# Machine-learning estimates for materials that may not exist

ML-HSE06 hybrid DFT predicts that a-Si$_{0.97}$Ti$_{0.03}$O$_x$ (remark: a learned potential made the glass) has a predicted band gap E$_g$ including band-tail states of 5.84 eV. ML-HSE06 hybrid DFT predicts that a-Se$_{0.4}$Ge$_{0.38}$Sb$_{0.16}$Ga$_{0.06}$ (remark: a learned potential made the glass) has a predicted bandgap without tail states of 1.57 eV. ML-r2SCAN meta-GGA predicts that amorphous Sr38Si33Y22U7 oxide (remark: a learned potential made the glass) has a predicted band gap E$_g$ including band-tail states of 3.50 eV. ML-HSE06 hybrid DFT gives a-Se$_{0.52}$S$_{0.26}$As$_{0.14}$Ga$_{0.08}$ (remark: a learned potential made the glass) a predicted bandgap without tail states of 2.07 eV. ML-HSE06 hybrid DFT gives amorphous Si88Mg8La4 oxynitride with 26% N (remark: a learned potential made the glass) a predicted band gap E$_g$ including band-tail states of 4.62 eV. ML-HSE06 hybrid DFT gives a-Ge$_{0.72}$Al$_{0.2}$Ta$_{0.08}$O$_{1.94}$ (remark: a learned potential made the glass) a predicted band gap E$_g$ including band-tail states of 4.77 eV. ML-HSE06 hybrid DFT gives amorphous Si10Ge7S83 (remark: a learned potential made the glass) a predicted bandgap without tail states of 3.31 eV. ML-HSE06 hybrid DFT gives amorphous silicon aluminum zirconium yttrium oxynitride (Al/(Si+Al+Zr+Y) = 0.37, Zr/(Si+Al+Zr+Y) = 0.07, Y/(Si+Al+Zr+Y) = 0.07, N/(N+O) = 0.31) (remark: a learned potential made the glass) a predicted band gap E$_g$ including band-tail states of 4.07 eV. ML-HSE06 hybrid DFT gives a-Si$_{0.66}$Ti$_{0.29}$Y$_{0.05}$O$_{1.97}$ (remark: a learned potential made the glass) a predicted band gap E$_g$ including band-tail states of 4.73 eV. ML-r2SCAN meta-GGA gives amorphous Se97Ta3 oxide (remark: a learned potential made the glass) a predicted band gap E$_g$ including band-tail states of 2.98 eV. ML-HSE06 hybrid DFT gives amorphous Si96Sc4 oxynitride with 12% N (remark: a learned potential made the glass) a predicted band gap E$_g$ including band-tail states of 4.96 eV. ML-r2SCAN meta-GGA predicts that amorphous aluminum silicon yttrium oxynitride (Si/(Al+Si+Y) = 0.38, Y/(Al+Si+Y) = 0.24, N/(N+O) = 0.11) (remark: a learned potential made the glass) has a predicted band gap E$_g$ including band-tail states of 3.85 eV.